Approximate values from a learned model for known or invented materials

1. AcBiThO6 (No. 44), O_i, Δμ at the growth limit of lowest defect ΔH_f: ML-r2SCAN with HSE06 band edges (remark: further charges may be stable) defect formation energy E^f for a mid-gap Fermi level 1.69 eV